Estimates, from a fitted model

# ML-estimated formation enthalpy [eV per atom]; ML-estimated bulk modulus B [GPa]; ML-estimated characteristic Debye temperature [kelvins]; ML-estimated hardness [GPa]
I$_6$K$_2$Y: -1.56 11.6 115 0.57
strontium sulfite: -2.45 57 355 2.98
GaO$_2$: -1.75 193 580 11.6
La$_2$P: -1.16 62 250 2.92
F$_{15}$GdSi$_3$: -3.60 31.5 325 3.54
Li$_{1.71}$In$_{0.29}$: -0.14 18.4 276 0.57
Al4CS4: -1.10 61 466 5.00
Cu$_4$RuTa$_5$: -0.10 204 297 6.3
Ge$_9$K$_4$O$_{20}$: -2.05 96 461 7.0
HfBrF5: -2.91 21.7 199 2.35
O$_7$Pt$_2$Sm$_2$: -2.21 209 414 11.8
platinum(II) bromide: -0.32 18.6 123 0.95
CsMg$_{13}$: 0.00 28.6 332 1.38
Sc4Sb6Te15: -0.61 34.2 183 0.98
OSiV$_2$: -1.34 193 550 8.5
dibromine pentoxide: 0.03 17.1 222 1.58